Learned estimates of DFT results for possibly hypothetical materials (not calculations).

Ga2Pd3CuAl4 (P-4m2) / ML-r2SCAN / imaginary part of the interband dielectric function at 1.25 eV 18.9